| compound | functional | remark | conduction band offset (second layer relative to the first layer) [eV] |
|---|---|---|---|
| β-Al$_{1.25}$In$_{0.25}$Ga$_{0.5}$O$_3$/β-AlIn$_{0.5}$Ga$_{0.5}$O$_3$ heterostructure (substrate: β-Ga$_2$O$_3$(010)) | an ML model of a dielectric-dependent hybrid + spin-orbit coupling | this method failed a lab check | -0.72 |